These calculated values have been blurred a little, so none is exact

| crystal | space group | case | theory | remark | transition level for 0/-2 relative to the VBM [eV] |
|---|---|---|---|---|---|
| alpha-Al2O3 | R-3c | Cl_O substitutional defect adjacent to the Zn_Al substitutional defect | approximate HSE06 | at or just beyond a band edge in HSE06 | 8.54 |